{"formula": "double perovskite Sr2YBiO6", "case": "(001) surface plane", "xc": "ML-r²SCAN+rVV10", "predicted gap at face [eV]": 2.0}